Output of a DFT surrogate for known or invented materials (not calculations).

## Rb2VO(As2O7) [P212121], (110) surface, from the bulk band edges
ML-HSE06 results
ionization potential: 6.85 eV

## BiZn8Sc7Al8O32(021) slab [C2/m, #12]
ML-r2SCAN results
ionization potential: 5.70 eV

## Sr3Mo on amorphous HfSiO4
ML-r2SCAN results
remark: a learned potential made the glass
unrelaxed work of separation: 2.67 J/m²

## Pmmn Cu3Al(001) on Pmn21 Cu2CdSiSe4(110)
ML-r2SCAN+rVV10 with HSE06 band edges results
remark: this method failed a lab check
electron barrier: 0.58 eV

## amorphous Nb1O1.82N0.45 on InGaAs2
ML-r2SCAN with hybrid band edges results
remark: a learned potential made the glass; this method failed a lab check
electron barrier: 1.15 eV

## La2Sc4CuSb2 [P-62m, #189]
ML-HSE06 results
predicted band gap: 0.00 eV

## amorphous S40Ge31Se29
ML-r2SCAN results
remark: a learned potential made the glass
static dielectric constant: 7.04

## CsEuAlH6 [P3, #143]
ML-r2SCAN results
predicted band gap: 0.57 eV

## C18H8CuF4N2Se4 [P-1, #2]
ML-r2SCAN+rVV10 results
hole mass: 6.2 m_e

## palladium silicide/SiGe(100) Schottky junction
ML-r2SCAN results
interface energy: 0.96 J/m²

## amorphous Zn70Ge13W10Al7 oxide
ML-r2SCAN+rVV10 results
remark: a learned potential made the glass
Young's modulus: 83 GPa

## K2Pb2O3 [I213, #199], neutral O vacancy (V_{O}), O-rich growth conditions
ML-r2SCAN results
formation energy: 3.68 eV

## α-Ag3VO4
ML-r2SCAN results
remark: without LO-TO splitting
highest zone-center phonon frequency: 822 cm⁻¹

## Na2FeVF8 [P2/m, #10]
ML-r2SCAN+U results
mean electron effective mass: 24.5 electron masses

## Si2Te3 [P1, #1], Te antisite on the Si site (Te_{Si})
ML-r2SCAN with HSE06 band edges results
remark: further charges may be stable
transition level above valence band (+1/0): 0.44 eV

## largely disordered BeTi gate electrode on a-Al2O3
ML-r2SCAN results
remark: a learned potential made the glass
unrelaxed work of separation: 4.01 J/m²